## Bi2O2S(021) [Pnnm] on top of Sr2ZnN2(001) [I4/mmm]
ML-r2SCAN+rVV10 results
remark: this method failed a lab check
work of separation: 1.03 J/m²

## HfSi2(010) [Cmcm] on top of MgO(100) [Fm-3m]
ML-r2SCAN+rVV10 results
remark: this method failed a lab check
work of separation: 0.95 J/m²

## Pnma LaRhO3(100) on I-43d Sc4C3(100)
ML-r2SCAN+rVV10 results
remark: this method failed a lab check
work of separation: 3.48 J/m²

## TbHg(110) [Pm-3m] on top of Sr4As2O(001) [I4/mmm]
ML-r2SCAN+rVV10 results
remark: this method failed a lab check
work of separation: 0.98 J/m²

## AlGaAs2(112) [P-4m2] [zincblende (110)] on top of C(111) [Fd-3m], coincidence cell 4
ML-r2SCAN+rVV10 results
remark: this method failed a lab check
work of separation: 3.34 J/m²

## AuZn(110) [Pm-3m] on top of OsAs2(010) [Pnnm]
ML-r2SCAN+rVV10 results
remark: this method failed a lab check
work of separation: 1.75 J/m²

## Bi12GeO20(110) [I23] on top of CsGeI3(11-20) [R3m]
ML-r2SCAN+rVV10 results
remark: this method failed a lab check
work of separation: 0.21 J/m²

## GeF2(011) [P2_12_12_1] on top of Cu3Al(001) [Pmmn]
ML-r2SCAN+rVV10 results
remark: this method failed a lab check
work of separation: 0.86 J/m²

## InAs(110) [F-43m] on top of YH2(111) [Fm-3m]
ML-r2SCAN+rVV10 results
remark: this method failed a lab check
work of separation: 1.23 J/m²

## Cs(110) [Im-3m] on top of SnSe(010) [Cmcm]
ML-r2SCAN+rVV10 results
remark: this method failed a lab check
work of separation: 0.61 J/m²

## CuS(0001) [P6_3/mmc] on top of Ta3I7(001) [Cmce]
ML-r2SCAN+rVV10 results
remark: this method failed a lab check
work of separation: 0.37 J/m²

## SrTl(110) [Pm-3m] on top of CaHI(001) [P4/nmm]
ML-r2SCAN+rVV10 results
remark: this method failed a lab check
work of separation: 0.28 J/m²